Estimates, from a fitted model

Columns: ML-estimated formation enthalpy [eV/at.]; ML-estimated Debye temperature [kelvin]
Zn2In6Se8S3, -0.73, 207
cubic Dy3Os (Pm-3n), -0.29, 176
La3HfTa3TiO16, -3.49, 411
Mn2VN, -0.57, 518
SW2Ge, -0.20, 316
HNO2, -0.35, 254
CuH6WO7, -1.30, 363
Ca0.43Fe0.57O, -2.27, 431
rhombohedral SnTe6O13 (R-3), -1.20, 265
CdGe7Cl10O10, -1.52, 211
GdV2, 0.02, 218
NbCo5As2H2O14, -1.62, 409
P9Br3N16, -0.34, 430
Mn3Ni4Sb6, -0.27, 286
LiGaH4, -0.14, 294
GdIn2NiAsS8, -0.84, 247